Surrogate-model predictions

Crystal  Functional  Work of separation per unit area [J m⁻²]
P6/mmm HfB2(10-11) on Pm-3m RuAl(100)  ML-estimated r²SCAN+rVV10  5.87
Pmmn RuB2 (110)/Fm-3m Pt (100)  ML-estimated r²SCAN+rVV10  4.65
P4/nmm CuMnAs (001)/Fm-3m HfC (100)  ML-estimated r²SCAN+rVV10  2.52
Pm-3m MgPd (110)/Pm-3m MgAu (111)  ML-estimated r²SCAN+rVV10  2.07